Estimated by a model fitted to DFT

compound & space group & system & functional & result \\
\hline
hexagonal boron nitride & - & substitutional titanium impurity at the boron site adjacent to a substitutional aluminum impurity at the boron site (TiB–AlB) & surrogate hybrid DFT (HSE06) & binding energy (Al_{B}[0] + Ti_{B}[−1] → (Al_{B}–Ti_{B})[−1], energy cost of separating the pair) 0.7 eV \\
monoclinic HfO2 & P21/c & Zr on Hf's site next to interstitial Be & ML-hybrid DFT (HSE06) & binding energy (neutral pair from neutral constituents, energy cost of separating the pair) 0.11 eV \\